Within ML-r²SCAN+rVV10 and r²SCAN, Ac6Mg2GeSe6S7 [Cmc21] is found to have a largest shear piezoelectric modulus d of 12.1 pC/N.

Sr5Lu2Ga4Sb2Rh8 [F-43m] was studied in ML-r2SCAN, where its λ at the reflectance dip equals 497 nm.